Learned estimates of DFT results for known or invented materials.

## Li6MgTe4 in P6_3mc, neutral V(Te) defect, Te-rich conditions
ML-DFT (r2SCAN) results
defect formation energy: 3.96 eV

## MnTe7Y4 in Cm, neutral V(Y) defect, Y-rich conditions
ML-r2SCAN+rVV10 results
defect formation energy: 4.85 eV